Properties predicted by machine learning for real and hypothetical materials.

Hf2Ni/Si(110) Schottky junction, with Se segregation / ML-r2SCAN with HSE06 band edges (remark: this method failed a lab check) / Schottky barrier height for electrons 0.34 eV
Pd/AlN(000-1) Schottky junction / ML-r2SCAN with HSE06 band edges (remark: this method failed a lab check) / Schottky barrier height for electrons 3.70 eV
TaPd2/ZnO(0001) Schottky junction / ML-r2SCAN with HSE06 band edges (remark: this method failed a lab check) / Schottky barrier height for electrons -0.75 eV
LaGa2/c-BN(110) Schottky junction / ML-r2SCAN with HSE06 band edges (remark: this method failed a lab check) / Schottky barrier height for electrons 2.26 eV